CdSe/AlAs0.75Sb0.25 on InP(110) by ML-HSE06 with spin–orbit coupling (remark: this method failed a lab check) => electron barrier from the first layer into the second 1.01 eV
Al0.75Ga0.25As0.5625Sb0.4375/In0.5Al0.25Ga0.25P on InP(001) by ML-HSE06 with spin–orbit coupling (remark: this method failed a lab check) => electron barrier from the first layer into the second -0.28 eV
ZnS0.1875Se0.25Te0.5625/In0.375Al0.625As0.75P0.25 heterojunction, (001) orientation, at the in-plane lattice constant of InP by ML-HSE06 with spin–orbit coupling (remark: this method failed a lab check) => electron barrier from the first layer into the second -0.10 eV
HgCdSe (Hg fraction 0.5625)/ZnCdTe (Zn fraction 0.9375) heterojunction, (001) orientation, at the in-plane lattice constant of Zn0.125Cd0.875Se by ML-HSE06 with spin–orbit coupling (remark: this method failed a lab check) => electron barrier from the first layer into the second 1.72 eV